Surrogate-model predictions for materials that may not exist (not first-principles results).

With ML-r²SCAN, we obtain for Mo<sub>2</sub>Cr<sub>2</sub>V<sub>4</sub>S<sub>11</sub>O<sub>11</sub> (#4) a static dielectric constant of 10.3.
With ML-r2SCAN+rVV10, we obtain for Au<sub>2</sub>GeSeS<sub>2</sub> (#36) an estimated band gap of 1.12 eV.
With ML-r²SCAN, we obtain for the (11-23) face of SrZr<sub>4</sub>As<sub>6</sub>Se<sub>24</sub> (#148) (from the bulk band edges) an ionization potential of 5.86 eV.
Calculations on Ti2Co2BiSb (Pm) with ML-r²SCAN yield a mean linear thermal expansion at 300 K of 8.3 ppm/K.